Estimates for ideal, clean interfaces

Crystal & Theory & Remark & Work of separation [J/m²] \\
\hline
Ti6O(0001) deposited on PrB6(111) & ML-predicted r2SCAN+rVV10 & - & 3.79 \\
AgMg(110) on NbB(010) (CrB structure) & ML-predicted r2SCAN+rVV10 & this method has passed no lab check, and failed one on pairs that react & 2.61 \\